Estimates, from a fitted model

We study LaTe6, whose ML-estimated work function Φ is 4.7 eV.